Estimated by a model fitted to DFT

{"formula": "3C-silicon carbide", "sg": "F-43m", "case": "W diffusing interstitially, net charge 0", "xc": "ML-predicted DFT (r2SCAN)", "migration barrier [eV]": 2.02}
{"formula": "SnO", "sg": "P4/nmm", "case": "Zr migration by the interstitial mechanism, tetragonal, charge +2", "xc": "surrogate hybrid DFT (HSE06)", "migration barrier [eV]": 1.2}
{"formula": "bulk 2H-molybdenum disulfide", "sg": "P63/mmc", "case": "Sb diffusing interstitially, singly positive", "xc": "ML-predicted DFT (r2SCAN)", "migration barrier [eV]": 0.87}
{"formula": "Y3Al5O12", "sg": "Ia-3d", "case": "Hf migration by the interstitial mechanism, garnet, charge +2", "xc": "estimated DFT (r2SCAN)", "migration barrier [eV]": 1.37}
{"formula": "ZrO2", "sg": "P42/nmc", "case": "Na migration by the interstitial mechanism, tetragonal, charge +1", "xc": "ML-predicted hybrid DFT (HSE06)", "migration barrier [eV]": 1.99}
{"formula": "β-gallium oxide", "sg": "C2/m", "case": "diffusion of O-site P via O vacancies, singly negative", "xc": "ML-predicted DFT (r2SCAN)", "migration barrier [eV]": 3.72}
{"formula": "wurtzite zinc oxide", "sg": "P63mc", "case": "Mo diffusing interstitially, net charge +6", "xc": "ML-DFT (r2SCAN)", "migration barrier [eV]": 1.87}
{"formula": "SiO2", "sg": "P3221", "case": "Zr migration by the interstitial mechanism, α-quartz, charge +1", "xc": "ML-DFT (r2SCAN)", "migration barrier [eV]": 0.63}